# Estimates from a network trained on simulations for known or invented materials

- InP/AlSb interface (substrate: AlSb(001)): ML-HSE06 + SOC (remark: this method failed a lab check) ΔEc (second layer relative to the first layer) 1.06 eV
- Sr2ScO3 (space group I4mm), (100) surface: ML-DFT-r2SCAN surface formation energy 0.61 J/m^2
- InAlPd (space group Cmcm): ML-vdW-DF-cx estimated energy gap 0.00 eV
- Re contact to α-Ga2O3(11-20): ML-DFT-r2SCAN interfacial energy per unit area (γ_int) 1.16 J/m^2
- LiAg2BiSe3 (space group #4): ML-DD-RSH-CAM with spin-orbit coupling estimated energy gap 1.30 eV
- InAs0.875Sb0.125/GaAs on GaAs0.5P0.5(001): ML-HSE06 + SOC (remark: this method failed a lab check) ΔEv (first layer relative to the second layer) 0.59 eV
- Ra3In4O9 (space group #166): ML-DFT-r2SCAN average electron effective mass 0.233 m₀
- Zr2SnC (space group #194): ML-PBEsol + SOC room-temperature resistivity 16.2 μΩ cm
- Pd7Ru (space group #225), (331) slab: ML-DFT-r2SCAN surface formation energy 1.83 J/m^2
- InxGa1−xAs (x = 0.8125)/In0.5Al0.0625Ga0.4375As interface (substrate: GaAs(001)): ML-HSE06 + SOC (remark: this method failed a lab check) ΔEc (second layer relative to the first layer) 0.26 eV
- Fe(110) contact to ML ZrNCl: ML-r²SCAN+rVV10 unrelaxed work of separation W_sep 0.44 J/m^2
- Fm-3m Li2S(110) on R-3m Bi2Te2S(0001): ML-r²SCAN+rVV10 with HSE06 band edges ΔEv (film relative to the substrate) -0.63 eV